crystal & space group & case & functional & valence band maximum below the vacuum level [eV] \\
\hline
Sr$_{5}$Sc$_{2}$O$_{8}$ & C2/m, no. 12 & (221) surface plane & ML-r²SCAN & 4.00 \\
gadolinium oxide hydroxide & P2$_{1}$/m, no. 11 & (22$\bar{1}$) surface plane & ML-r²SCAN+U & 5.53 \\
Ag2BaTe2 & Ibam & (010) surface & ML-r²SCAN+rVV10 & 4.80 \\
Ca3HfSiS2F4 & Pnnm & (101) surface & ML-r²SCAN & 3.19 \\
thallous selenate & P2$_{1}$2$_{1}$2$_{1}$, no. 19 & (110) surface plane & ML-r²SCAN & 6.25 \\
La4RhSi5O18 & P1 & (1-10) surface & ML-r²SCAN & 5.83 \\
Ba$_{5}$Bi$_{2}$Ta$_{2}$O$_{13}$ & Cmcm, no. 63 & (010) surface plane & ML-r²SCAN & 3.74 \\
NbSe$_{2}$ICl & P$\bar{1}$, no. 2 & (001) surface plane & ML-r²SCAN+rVV10 & 5.53 \\